Estimates, from a fitted model

For each compound: ML-estimated Debye characteristic temperature [K]; ML-estimated formation enthalpy [eV/at.]; ML-estimated room-temperature thermal conductivity [W/(m K)]; ML-estimated bulk modulus [GPa]
YCu4Ag is 290 -0.22 33.3 113
NaNiPO$_{4}$ (sodium nickel phosphate) is 557 -2.23 3.81 79
YGe$_{2}$Ru$_{3}$ (space group P6$_{3}$/m) is 389 -0.52 11.7 178
DyAl$_{4}$Ti (space group Cmcm) is 473 -0.49 24.6 94
TiGa is 452 -0.48 29.7 116
SrLi2SiSe4 is 249 -1.39 1.50 38.8
CuH6S2O8 (space group P21/c) is 374 -1.14 2.06 29.7
VNiB2 (space group Pnma) is 848 -0.60 34.8 259
DyAs$_{4}$S$_{4}$ (space group P4$_{2}$/n) is 226 -0.73 1.25 33.3
LaOs$_{4}$Si$_{12}$ is 495 -0.43 9.0 185
Te$_{3}$Al$_{0.45}$In$_{0.55}$ is 165 -0.32 0.53 21.0
Sr$_{2}$AgSi$_{3}$ is 337 -0.49 1.99 62
LaInBe is 285 -0.37 4.74 60
LaCuC$_{2}$ (space group Amm2) is 405 -0.21 10.7 109
MnOsAs is 310 -0.16 8.3 164
Ag$_{5}$Sb$_{6}$S$_{6}$ is 178 -0.17 0.53 42.1